## non-crystalline Ta₀.₄₃Ga₀.₃₄La₀.₂₃O₀.₉₆N₀.₆₄
ML-HSE06 results
remark: a learned potential made the glass
predicted gap with tail states: 3.53 eV

## amorphous As63Te37
ML-HSE06 results
remark: a learned potential made the glass
predicted gap without tail states: 1.40 eV

## amorphous Te22Se78
ML-HSE06 results
remark: a learned potential made the glass
predicted gap without tail states: 1.69 eV

## amorphous Sb42Ti40Al13La5 oxynitride with 31% N
ML-r2SCAN results
remark: a learned potential made the glass
predicted gap with tail states: 2.04 eV

## a-Si–Y–La–O–N (22.1 at.% Si, 11 at.% Y, 4.9 at.% La, 49.6 at.% O and 12.4 at.% N)
ML-r2SCAN results
remark: a learned potential made the glass
predicted gap with tail states: 3.65 eV

## non-crystalline Te₉₃S₇ (at.%)
ML-r2SCAN+D3 results
remark: a learned potential made the glass
predicted gap without tail states: 0.85 eV

## non-crystalline La₂O₃–Ta₂O₅–Sc₂O₃ (54 mol% La₂O₃, 30 mol% Ta₂O₅, 16 mol% Sc₂O₃)
ML-r2SCAN results
remark: a learned potential made the glass
predicted gap with tail states: 4.04 eV

## non-crystalline As₁₉Sb₁₄Te₁₉Se₄₈ (at.%)
ML-r2SCAN+D3 results
remark: a learned potential made the glass
predicted gap without tail states: 1.28 eV

## amorphous Al75Ta20Si5 oxide
ML-r2SCAN results
remark: a learned potential made the glass
predicted gap with tail states: 3.94 eV

## non-crystalline Si₀.₈₂Ta₀.₁₈O₁.₂₃N₀.₅₈
ML-r2SCAN results
remark: a learned potential made the glass
predicted gap with tail states: 2.40 eV

## non-crystalline Ga₄Sb₈Se₈₈ (at.%)
ML-HSE06 results
remark: a learned potential made the glass
predicted gap without tail states: 1.83 eV

## non-crystalline Ta₀.₅₆Y₀.₂₃Si₀.₂₁O₁.₈₉N₀.₁₉
ML-HSE06 results
remark: a learned potential made the glass
predicted gap with tail states: 4.25 eV

## amorphous Sn41Te42Se17
ML-HSE06 results
remark: a learned potential made the glass
predicted gap without tail states: 1.35 eV

## non-crystalline Ga₄Si₄As₂₈Se₆₄ (at.%)
ML-HSE06 results
remark: a learned potential made the glass
predicted gap without tail states: 2.23 eV

## amorphous Mg64Al36 oxide
ML-HSE06 results
remark: a learned potential made the glass
predicted gap with tail states: 4.56 eV

## non-crystalline Si₀.₈₅La₀.₁₅O₁.₃₅N₀.₃₈
ML-r2SCAN results
remark: a learned potential made the glass
predicted gap with tail states: 3.51 eV